Estimates from a network trained on simulations for known or invented materials (not simulated directly):

ML-r²SCAN run on monoclinic Ba4Pt3PbO12 (space group P21) finished: energy separation between the two highest valence bands = 0.001 eV
ML-r²SCAN run on Ca6Sr2CoAu (space group Fm-3m) finished: −Re(ε)/Im(ε) at a wavelength of 633 nm = 0.87
ML-r²SCAN+U run on YGaF6 (space group R-3), (11-20) surface finished: predicted Eg(surface) = 6.18 eV
ML-r²SCAN with spin–orbit coupling run on orthorhombic Sr2Al2Si2O9 (space group Cmm2) finished: r2SCAN Eg w/ SOC = 5.26 eV